Surrogate-model predictions (not calculations)

Crystal  Space group  Case  Method  Remark  Result
YIr on 3C-SiC(001)  -  -  ML-r2SCAN meta-GGA  -  energy per unit interface area 1.2 J m⁻²
ordered CdSn<sub>0.5</sub>Ge<sub>0.5</sub>P<sub>2</sub>  I-4  Sn monovacancy (V<sub>Sn</sub>), in the growth regime where the defect forms most readily  ML-r2SCAN with HSE06 band edges  further charges may be stable  defect formation energy with E<sub>F</sub> halfway between the VBM and CBM 2.0 eV
cubic CsPbBr<sub>3</sub>(100) on a tetragonal Pb<sub>2</sub>ZrTiO<sub>6</sub>(110) [perovskite (100)] substrate  -  -  ML-r2SCAN+rVV10 with HSE06 band edges  -  band offset VBM(CsPbBr<sub>3</sub>) − VBM(Pb<sub>2</sub>ZrTiO<sub>6</sub>) 2.1 eV
SrZr4Al2C3  P-3m1  -  ML-r2SCAN meta-GGA  -  plasma energy 3.3 eV
β-(Al<sub>0.625</sub>Ga<sub>0.375</sub>)<sub>2</sub>O<sub>3</sub>–β-Al<sub>1.25</sub>In<sub>0.25</sub>Ga<sub>0.5</sub>O<sub>3</sub> heterointerface, coherently strained to (010)-oriented β-Al<sub>0.75</sub>Ga<sub>1.25</sub>O<sub>3</sub>  -  -  an ML model of a dielectric-dependent hybrid+SOC  this method failed a lab check  band offset CBM(β-Al<sub>1.25</sub>In<sub>0.25</sub>Ga<sub>0.5</sub>O<sub>3</sub>) − CBM(β-Al<sub>1.25</sub>Ga<sub>0.75</sub>O<sub>3</sub>) -0.6 eV
a-As<sub>0.67</sub>Te<sub>0.22</sub>Se<sub>0.11</sub>  -  -  ML-r2SCAN+rVV10  a learned potential made the glass  elastic modulus 22 GPa
Li<sub>2</sub>Ce<sub>3</sub>P<sub>18</sub>H<sub>12</sub>N<sub>40</sub>  Fmm2  (131) slab  ML-r2SCAN meta-GGA  -  electron work function 4.7 eV
Sc6TaIn12  R-3  -  ML-r2SCAN meta-GGA  without LO-TO splitting  highest-frequency Γ mode without LO–TO splitting 223 cm-1
CuZn  P2<sub>1</sub>2<sub>1</sub>2<sub>1</sub>  -  ML-r2SCAN meta-GGA  -  plasma energy 6.7 eV
cobalt triarsenide (CoAs<sub>3</sub>)  Im-3  As-site Zn (Zn<sub>As</sub>), in the growth regime where the defect forms most readily  ML-r2SCAN with HSE06 band edges  further charges may be stable  defect formation energy with E<sub>F</sub> halfway between the VBM and CBM 0.9 eV
MgGaAlO<sub>4</sub>  I4<sub>1</sub>/amd  -  ML-r2SCAN meta-GGA  -  formation energy -2.8 eV per atom
Ca<sub>4</sub>YTl<sub>6</sub>Ag<sub>9</sub>  R-3m  -  ML-r2SCAN meta-GGA  -  predicted bandgap energy 0.0 eV